# Properties predicted by machine learning for materials that may not exist

With ML-DFT-r2SCAN, we obtain for hafnium yttrium scandium oxynitride glass (Y/(Hf+Y+Sc) = 0.17, Sc/(Hf+Y+Sc) = 0.07, N/(N+O) = 0.2) (remark: a learned potential made the glass) a static dielectric constant of 21.3.

Calculations on Nb0.71Sn0.17Zr0.12O2.355 glass with ML-DFT-r2SCAN (remark: a learned potential made the glass) yield a static dielectric constant of 21.0.